# Estimates from a network trained on simulations for materials that may not exist

[ML-r²SCAN] amorphous Se oxynitride with 40% N (remark: a learned potential made the glass): formation energy E_f = -0.9 eV atom⁻¹